Within ML-r2SCAN+rVV10, NaTaO<sub>3</sub>(001) with a Zn(0001) overlayer (remark: this method failed a lab check) is found to have a wetting angle of 94 °.

corundum-type In<sub>2</sub>O<sub>3</sub>(01−12) with a Pb(111) overlayer was studied in ML-r2SCAN+rVV10 (remark: this method failed a lab check), where its wetting angle equals 1 °.

Zn(0001) on B-ended Mo2B(001) (CuAl2 structure) was studied in ML-r2SCAN+rVV10 (remark: this method failed a lab check), where its wetting angle equals 0 °.

MoSi<sub>2</sub>(001) with a Cr(110) overlayer was studied in ML-r2SCAN+rVV10 (remark: this method failed a lab check), where its wetting angle equals 69 °.